* Mn2SiSe4 (Fd-3m): ML-r2SCAN meta-GGA DOS at the Fermi level (SOC included) 0.093 per eV per atom
* As2SeO2 (P21/c), at 300 K: ML-r2SCAN+rVV10 four-phonon share of heat-carrying phonon scattering in per cent 14.0